Surrogate-model predictions

zinc blende gallium monophosphide [#216], N substitutional on P neighboring the F interstitial (N_P–F_i) by surrogate HSE06 → E_bind for neutral pair from neutral constituents (isolated defects minus complex) 0.47 eV
SiC [F-43m], Cu migration by the vacancy mechanism, 3C, on Si's site, paired with a vacancy of Si, charge -1 by estimated r2SCAN → migration barrier 3.79 eV
polar orthorhombic hafnium(IV) oxide, Ba interstitial migration, q = +2 by ML-r2SCAN → migration barrier 2.13 eV
α-aluminum(III) oxide [#167], Ag substitutional on Al neighboring a F substitutional on O (AgAl–FO) by estimated HSE06 (remark: shallow levels aren't counted) → trap level Et − Ev (3-/-) 7.83 eV